Estimated by a model fitted to DFT

F on Si's site next to interstitial Li in Si-I was studied in ML-predicted HSE06, where its binding energy for all-neutral constituents equals 1.56 eV.
The In_Hf substitutional defect and one Na atom in an interstitial position on neighbouring sites in polar orthorhombic HfO2 in Pca21 was studied in surrogate HSE06, where its association energy for In_Hf(-1) + Na_i(-1) → In_Hf–Na_i(-2) equals 0.34 eV.
A nearest-neighbor pair of substitutional Sc on the Hf sublattice and a Cd_Zr substitution in HfZrO4 in Pc (an ordered alloy) was studied in ML-estimated HSE06, where its equilibrium binding energy at the conduction band's bottom equals -0.24 eV.
Within ML-HSE06, the Ca_Mo substitutional defect with Nb occupying one Mo site as its nearest neighbour in bulk 2H-MoS2 is found to have a binding energy (positive if they attract) (Fermi level at the conduction band's bottom) of -0.96 eV.
Within estimated HSE06, a complex of one Ti atom in place of a host C atom and N occupying one Si site at nearest-neighbour separation in 4H-SiC in P63mc is found to have a fixed-charge binding energy for N_Si(+1) + Ti_C(+1) → N_Si–Ti_C(+2) of 1.63 eV.
Within ML-HSE06, the 1NN complex of one P atom in place of a host Ga atom with Hf at a site normally held by Ga in monoclinic Ga2O3 is found to have a pair binding energy at total charge +1 of 0.36 eV.
The nearest-neighbour configuration of substitutional P on the Al site and the Ag_Al substitutional defect in α-Al2O3 was studied in ML-estimated HSE06, where its binding energy for Ag_Al(-2) + P_Al(0) → Ag_Al–P_Al(-2) equals 0.5 eV.
O on the S sublattice directly beside Ag at a site normally held by Zn in cubic ZnS was studied in ML-HSE06, where its equilibrium binding energy at the conduction band's bottom equals 0.44 eV.
Within ML-HSE06, a complex of an empty O lattice site and Na at a site normally held by Zr at nearest-neighbour separation in monoclinic ZrO2 in P21/c is found to have a binding energy of the neutral pair of 7.31 eV.
Within surrogate HSE06, Sn on Zn's site next to interstitial Zn in wurtzite ZnO in P63mc is found to have a binding energy when E_F lies at the valence band's top of -1.9 eV.
A complex of substitutional P on the Ti sublattice and a vacant O site in anatase TiO2 was studied in ML-predicted HSE06, where its stabilization energy of the pair in P_Ti(-1) + v_O(+2) → P_Ti–v_O(+1) equals 0.76 eV.
Within surrogate HSE06, the nearest-neighbour pair of Cd substituting for Si and a single I atom replacing N in beta-Si3N4 is found to have a binding energy when E_F lies at mid-gap of 3.04 eV.
Within ML-predicted HSE06, Ni at a site normally held by Ga in the first coordination shell of a single Ba atom replacing Ga in wurtzite GaN in P63mc is found to have a neutral binding energy of 0.83 eV.
Within ML-HSE06, Mg occupying one Ga site immediately neighbouring Nb substituting for Ga in In0.5Ga0.5As, with In and Ga in alternate (001) planes (the real alloy is mostly random) is found to have a neutral binding energy of 0.61 eV.
Sc on Si's site next to interstitial K in alpha-quartz SiO2 in P3221 was studied in ML-HSE06, where its charge-conserving binding energy for Sc_Si(0) + K_i(+1) → Sc_Si–K_i(+1) equals 0.76 eV.
The 1NN complex of Ba on the Ge sublattice with a single N atom replacing O in α-quartz GeO2 was studied in ML-estimated HSE06, where its binding energy (positive if they attract) (Ba_Ge(+1) + N_O(+1) → Ba_Ge–N_O(+2)) equals 3.24 eV.
The 1NN complex of the Mg_Al substitutional defect with the I-on-N substitution in 2H-AlN was studied in ML-estimated HSE06, where its E_B (neutral) equals 4.76 eV.
A Sn atom occupying a Ge site next to an extra, interstitial Na atom in zinc-blende SiGe (an ordered alloy) was studied in ML-predicted HSE06, where its binding energy evaluated at the valence band's top equals 0.11 eV.
The Cu_B-K_i pair in cubic BAs was studied in surrogate HSE06, where its binding energy (positive if they attract) (Fermi level at the valence band's top) equals 0.39 eV.
Within ML-predicted HSE06, tin on the gallium site paired with interstitial hydrogen in zinc-blende GaP is found to have a binding energy (positive if they attract) (Fermi level at the valence band's top) of -0.41 eV.
A H_i interstitial beside Ba substituting for Ga in ZB GaAs was studied in ML-estimated HSE06, where its binding energy associated with Ba_Ga(0) + H_i(+1) → Ba_Ga–H_i(+1) equals 0.66 eV.
P at a site normally held by Te next to S substituting for Te in zinc-blende CdTe was studied in estimated HSE06, where its binding energy for P_Te(+1) + S_Te(0) → P_Te–S_Te(+1) equals 0.2 eV.
Within surrogate HSE06, the N_O-Co_i complex in cubic Sc2O3 is found to have a binding energy of the complex formed via N_O(-1) + Co_i(0) → N_O–Co_i(-1) of 0.35 eV.
Interstitial C next to interstitial O in C in Fd-3m was studied in surrogate HSE06, where its neutral complex dissociation energy equals 3.45 eV.